* Mg3Te2S (space group Cc), F substitutional on S: ML-HSE (remark: further charges may be stable) trap level Et − Ev (-/0) 2.56 eV
* Nb3Ca2CsO10 (space group P21/c), (010) face, from the bulk band edges: ML-HSE ionization energy 5.60 eV